These calculated values have been blurred a little, so none is exact

approximate HSE06 run on 4H-carborundum, Cl_{C}-Ti_{Si} finished: (+/0) level relative to the valence band maximum = 2.71 eV
approximate HSE06 run on wurtzite GaN (space group P63mc), Mg on Ga's site next to Sn on Ga's site finished: association energy (positive = bound) for E_F at the CBM = 0.65 eV
approximate r2SCAN run on zinc blende ZnS (space group F-43m, #216), germanium diffusing interstitially, q = 0 finished: migration barrier for 3D percolation = 0.43 eV
approximate HSE06 run on zinc blende gallium monoarsenide, In_{Ga}-V_{As} finished: (+/−) level relative to the valence band maximum = 0.69 eV
approximate HSE06 run on α-quartz silicon(IV) oxide (space group P3221, #154), O_{i}-O_{i} finished: (+/0) level relative to the valence band maximum = 1.05 eV
approximate HSE06 run on ordered Hf0.5Zr0.5O2 (space group Pc, #7), Ti_{Hf}-Y_{Hf}, alloy in an ordered configuration finished: (−/2−) level relative to the valence band maximum = 3.73 eV
approximate HSE06 run on MgO (space group Fm-3m), Al on Mg's site next to Na on Mg's site finished: association energy (positive = bound) for neutral defects = 6.78 eV
approximate HSE06 run on bixbyite diindium trioxide, N_{O} defect (remark: N_O(+5) may not be converged) finished: (5+/4+) level's depth below the conduction band minimum = 1.83 eV
approximate HSE06 run on rutile tin(IV) oxide (space group P42/mnm, #136), Ta_{Sn}-H_{i} finished: association energy (positive = bound) for neutral defects = -0.2 eV
approximate HSE06 run on β-Ga2O3 (space group C2/m), Cl on O's site next to Hf on Ga's site finished: association energy (positive = bound) for neutral defects = -1.18 eV
approximate HSE06 run on α-quartz germanium(IV) oxide (space group P3121, #152), chlorine diffusing interstitially, q = -1 finished: migration barrier along [0 0 1] = 0.38 eV
approximate HSE06 run on wurtzite BeO (space group P63mc), B on Be's site finished: (+/−) level relative to the valence band maximum = 7.43 eV